Machine-learning estimates, not calculations

P-6m2 WC(10-10) on Fm-3m Co2MnGa(110) by estimated r2SCAN+rVV10 => ideal work of separation 4.62 J m-2